Machine-learning estimates, not calculations

When Si on C's site next to interstitial Cu in 4H-SiC (space group P63mc) is calculated with ML-predicted HSE06, the Eb (Si_C[0] + Cuᵢ[-] → (Si_C–Cuᵢ)[-], isolated defects minus complex) is 0.47 eV. When the H–Ni complex (Hᵢ–Niᵢ) in bixbyite In₂O₃ (space group Ia3̄) is calculated with ML-predicted HSE06, the Eb (neutral defects, isolated defects minus complex) is 0.27 eV. We ran ML-HSE06 on C on O's site next to N on O's site in rutile SnO2 (space group P42/mnm) and found that its Eb (neutral defects, isolated defects minus complex) is 2.71 eV. When the Fe–Na complex (Fe_Cu–Na_Cu) in copper oxide (Cu₂O) (space group Pn3̄m) is calculated with ML-predicted HSE06, the Eb (Fe_Cu[0] + Na_Cu[0] → (Fe_Cu–Na_Cu)[0], isolated defects minus complex) is 0.15 eV. We ran ML-estimated HSE06 on Ti on the Zr site adjacent to vanadium at an interstitial site in m-ZrO₂ and found that its Eb (Ti_Zr[0] + vanadiumᵢ[3+] → (Ti_Zr–vanadiumᵢ)[3+], isolated defects minus complex) is 0.49 eV. When the Te–Fe complex (Te_Si–Feᵢ) in Si is calculated with surrogate HSE06, the Eb (Te_Si[2+] + Feᵢ[0] → (Te_Si–Feᵢ)[2+], isolated defects minus complex) is 0.13 eV. We ran ML-HSE06 on Mo on Al's site next to Te on N's site in wurtzite AlN (space group P63mc) and found that its Eb (Mo_Al[+] + Te_N[+] → (Mo_Al–Te_N)[2+], isolated defects minus complex) is 0.08 eV. We ran estimated HSE06 on Bi on C's site next to a vacancy of C in C (space group Fd-3m) and found that its Eb (neutral defects, isolated defects minus complex) is 11.49 eV. We ran surrogate HSE06 on F on N's site next to interstitial Ga in wurtzite GaN (space group P63mc) and found that its Eb (EF at midgap, isolated defects minus complex) is -0.5 eV. When the Mo–vacancy complex (Mo_Ge–v_Ge) in Ge is calculated with ML-predicted HSE06, the Eb (Mo_Ge[0] + v_Ge[2-] → (Mo_Ge–v_Ge)[2-], isolated defects minus complex) is 2.3 eV. When the Ge–Ta complex (Ge_Al–Ta_Al) in α-Al₂O₃ (space group R3̄c) is calculated with surrogate HSE06, the Eb (EF at the VBM, isolated defects minus complex) is -0.82 eV. When C on Hf's site next to Ta on Hf's site in HfO2 (space group Pca21) is calculated with surrogate HSE06, the Eb (C_Hf[+] + Ta_Hf[+] → (C_Hf–Ta_Hf)[2+], isolated defects minus complex) is 0.45 eV. When F on O's site next to Sb on Y's site in cubic Y2O3 (space group Ia-3) is calculated with estimated HSE06, the Eb (EF at midgap, isolated defects minus complex) is -0.27 eV. When the Ca–Ga complex (Ca_In–Ga_P) in indium phosphide (InP) is calculated with estimated HSE06, the Eb (neutral defects, isolated defects minus complex) is 1.18 eV. When the Cd–Cl complex (Cd_Ga–Clᵢ) in gallium arsenide (GaAs) is calculated with surrogate HSE06, the Eb (Cd_Ga[-] + Clᵢ[-] → (Cd_Ga–Clᵢ)[2-], isolated defects minus complex) is -0.1 eV. When Ta on Ga's site next to interstitial Be in beta-Ga2O3 (space group C2/m) is calculated with ML-HSE06, the Eb (EF at midgap, isolated defects minus complex) is -1.31 eV. When the Ta–S complex (Ta_Mo–Sᵢ) in 2H-MoS₂ (space group P6₃/mmc) is calculated with ML-estimated HSE06, the Eb (EF at the CBM, isolated defects minus complex) is 0.22 eV. When the Mn–Cr complex (Mn_Si–Crᵢ) in sinoite (Si₂N₂O) is calculated with estimated HSE06, the Eb (Mn_Si[2-] + Crᵢ[0] → (Mn_Si–Crᵢ)[2-], isolated defects minus complex) is 0.87 eV. When the F–Zn complex (F_O–Zn_La) in rhombohedral LaAlO₃ is calculated with ML-HSE06, the Eb (F_O[+] + Zn_La[-] → (F_O–Zn_La)[0], isolated defects minus complex) is 0.46 eV. When Sc on Hf's site next to Sc on Zr's site in HfZrO4 (space group Pc) (an ordered alloy) is calculated with ML-HSE06, the Eb (Sc_Hf[0] + Sc_Zr[0] → (Sc_Hf–Sc_Zr)[0], isolated defects minus complex) is 0.86 eV. When the Ge–Mn complex (Ge_Ti–Mn_Ti) in anatase TiO₂ (space group I4₁/amd) is calculated with ML-HSE06, the Eb (Ge_Ti[0] + Mn_Ti[+] → (Ge_Ti–Mn_Ti)[+], isolated defects minus complex) is 0.11 eV. When the F–Se complex (F_Ge–Se_Si) in zinc-blende Si₀.₅Ge₀.₅ (ordered arrangement of the alloy atoms) is calculated with ML-predicted HSE06, the Eb (F_Ge[0] + Se_Si[0] → (F_Ge–Se_Si)[0], isolated defects minus complex) is 2.21 eV. We ran ML-estimated HSE06 on the C–Na complex (C_O–Naᵢ) in zircon-type HfSiO₄ and found that its Eb (C_O[2-] + Naᵢ[+] → (C_O–Naᵢ)[-], isolated defects minus complex) is 1.65 eV. When In on Si's site next to P on Si's site in β-Si3N4 (space group P63/m) is calculated with estimated HSE06, the Eb (In_Si[-] + P_Si[3-] → (In_Si–P_Si)[4-], isolated defects minus complex) is -1.21 eV. When O on Se's site next to Sc on W's site in 2H-WSe2 (space group P63/mmc) is calculated with surrogate HSE06, the Eb (O_Se[0] + Sc_W[2-] → (O_Se–Sc_W)[2-], isolated defects minus complex) is 0.6 eV. When the P–Ti complex (P_S–Ti_Zn) in zinc-blende ZnS is calculated with ML-HSE06, the Eb (neutral defects, isolated defects minus complex) is 2.29 eV. When the Sc–C complex (Sc_Ce–Cᵢ) in ceria (CeO₂) (space group Fm3̄m) is calculated with surrogate HSE06, the Eb (Sc_Ce[-] + Cᵢ[-] → (Sc_Ce–Cᵢ)[2-], isolated defects minus complex) is 0.71 eV. We ran estimated HSE06 on the B–In complex (B_Sn–In_Sn) in α-SnO (space group P4/nmm) and found that its Eb (EF at the VBM, isolated defects minus complex) is 0.39 eV. We ran surrogate HSE06 on Ga on O's site next to Li on Mg's site in MgO (space group Fm-3m) and found that its Eb (Ga_O[5+] + Li_Mg[-] → (Ga_O–Li_Mg)[4+], isolated defects minus complex) is 3.25 eV. We ran surrogate HSE06 on the Ga–Nb complex (Ga_B–Nb_B) in c-BN and found that its Eb (Ga_B[0] + Nb_B[2+] → (Ga_B–Nb_B)[2+], isolated defects minus complex) is 0.11 eV. We ran ML-predicted HSE06 on the N–Cu complex (N_O–Cuᵢ) in alpha-quartz GeO₂ (space group P3₁21) and found that its Eb (N_O[+] + Cuᵢ[+] → (N_O–Cuᵢ)[2+], isolated defects minus complex) is 0.15 eV. We ran estimated HSE06 on the Ba–Zr complex (Ba_Be–Zr_Be) in bromellite (BeO) and found that its Eb (EF at the CBM, isolated defects minus complex) is 0.4 eV.